Formula & Space group & System & Theory & E$_{surf}$ [J/m2] \\
\hline
monoclinic Y$_{3}$Al$_{2}$ (10-1) surface & C2/m & - & ML-r2SCAN meta-GGA & 1.14 \\
hexagonal Co$_{3}$GaPb$_{2}$ (30-31) surface & P6/mmm & - & ML-r2SCAN meta-GGA & 0.74 \\
CsCa2GeO4F & I4/mcm & (112) surface & ML-r2SCAN meta-GGA & 0.71 \\
cubic MnAs$_{2}$ (100) surface & Pa-3 & - & ML-r2SCAN meta-GGA & 0.66 \\
Ba4Nb5O15 & C2/m & (311) surface & ML-r2SCAN+rVV10 & 1.46 \\
FrSbF6 & R-3 & (10-10) surface & ML-r2SCAN meta-GGA & 0.12 \\
triclinic C$_{12}$H$_{8}$N$_{2}$NaO$_{8}$P (1-10) surface & P-1 & - & ML-r2SCAN meta-GGA & 0.13 \\
rhombohedral Ba$_{4}$Sr$_{2}$Cr$_{12}$Ir$_{6}$Os$_{3}$Ru$_{3}$ (11-20) surface & R3m & - & ML-r2SCAN meta-GGA & 1.31 \\
hexagonal YScOs$_{4}$ (0001) surface & P6$_{3}$mc & - & ML-r2SCAN meta-GGA & 2.41 \\
tetragonal Sr$_{2}$Ho$_{6}$Al$_{3}$InSi$_{8}$ (001) surface & I-4m2 & - & ML-r2SCAN meta-GGA & 0.81 \\
orthorhombic KInS$_{2}$ (110) surface & Pna2$_{1}$ & - & ML-r2SCAN meta-GGA & 0.40 \\
NaBi2SbTe2I6 & C2 & (20-1) surface & ML-r2SCAN+rVV10 & 0.18 \\